Approximate values from a learned model (not simulated directly):

[ML-HSE06] tetragonal CaCeTePO₄ (space group I4₁/acd): predicted Eg = 2.7 eV
[ML-RPBE] (130)-oriented orthorhombic ScTa₃N₄ surface (space group Cmmm): ΔE_N (RPBE) = -0.3 eV